All results below come from a machine-learned surrogate that estimates what the named method would give; none is a calculation or measurement. Some random noise has been added.

The short answer is that the surrogate DFT-r2SCAN interfacial dopant segregation energy for an extra Ni atom between lattice sites at the Na (bcc)/Ge(111) interface (remark: an idealized interface) is about -0.86 eV.
The surrogate DFT-r2SCAN data give the segregation energy (best interface site versus semiconductor bulk, negative values favour pile-up) for the Pd interstitial in the interfacial region of Mo3Si/Si(110) (remark: an idealized interface) as -2.07 eV.
Density functional theory with surrogate DFT-r2SCAN puts the segregation energy (dopant energy at the best interface site minus that inside the semiconductor) for interstitial Mo at the buried interface of OsO2 (relaxed from COD 9007542)-covered SiGe(100) (remark: an idealized interface) at -1.5 eV.
This section concerns the Co_i defect sitting between the Fe film and the Ge(110) surface (remark: an idealized interface), whose interface segregation energy in surrogate DFT-r2SCAN is -1.9 eV.
Note that the surrogate DFT-r2SCAN segregation energy for the a-Al0.6Ti0.4O1.7/Si(100) heterointerface hosting the Al interstitial (remark: an idealized interface; a learned potential made the glass) is about -2.3 eV.
We consider the Mg (hcp)/Ge(100) interface with an extra Cr atom between lattice sites (remark: an idealized interface), for which the surrogate DFT-r2SCAN interfacial segregation energy is -1.84 eV.
Question: For a single Mg atom replacing Ge at the Ag (fcc)/Ge(100) interface (remark: an idealized interface), what is the solute segregation energy (energy with the dopant at its preferred interface site less that with it in the semiconductor) in surrogate DFT-r2SCAN? Answer: -1.49 eV.
The surrogate DFT-r2SCAN functional places the interface segregation energy (referenced to the dopant inside the semiconductor, negative if the best interface site attracts it) for the Ag interstitial at the interface that Si(111) forms with Cr (bcc) (remark: an idealized interface) at -1.8 eV.
Turning to one Be atom in place of a host Si atom at the Si(100) face beneath a layer of HfRu (remark: an idealized interface), the surrogate DFT-r2SCAN segregation energy (negative when the best interface site is more stable than a site inside the semiconductor) amounts to -1.7 eV.
In the case of an interface between a-Si0.9Ge0.1O2 and Si(100) containing P on the Si sublattice (remark: an idealized interface; a learned potential made the glass), the interface segregation energy from surrogate DFT-r2SCAN is -0.61 eV.
The surrogate DFT-r2SCAN functional places the bulk-to-interface transfer energy (dopant energy at the best interface site minus that in the semiconductor) for P on the Si sublattice at the interface of Si(111) with an overlayer of Ti2In5 (relaxed from COD 7222709) (remark: an idealized interface) at -1.00 eV.
Going by surrogate DFT-r2SCAN, the segregation energy per dopant atom for substitutional P on the Ge site at an interface site in the Ni2Ge/Ge(100) stack (remark: an idealized interface) should be -1.59 eV.
Result for the Se-on-Si substitution at the junction of ZrGe and Si(100) (remark: an idealized interface), surrogate DFT-r2SCAN level, interfacial segregation energy (energy at the preferred interface site, taking the semiconductor interior as zero): about -3.3 eV.
The surrogate DFT-r2SCAN data give the segregation energy (final minus initial energy as the dopant leaves the semiconductor interior for the best interface site) for the Ti interstitial in the interfacial region of Hf/Si(100) (remark: an idealized interface) as about -1.5 eV.
The surrogate DFT-r2SCAN data give the best-site segregation energy for an interstitial B atom at the junction of Gd3Si5 and SiGe(110) (remark: an idealized interface) as -4.5 eV.
